Compound & Space group & Theory & Result \\
\hline
Ca4Ni3CoSi8O24 & P2 & ML-r2SCAN+U shifted to the HSE06 gap & direct absorption at 589 nm 0 per μm \\
ZnFeCr4Se8 & Cm, monoclinic & ML-r2SCAN+U & universal anisotropy index 0.28 \\
SrRu2Cu4 & I4/mmm, tetragonal & ML-r²SCAN & log moment slope with log volume 1.4 \\
PdCrF6 & R-3, rhombohedral & ML-r2SCAN+U shifted to the HSE06 gap & Abbe number 5.8 \\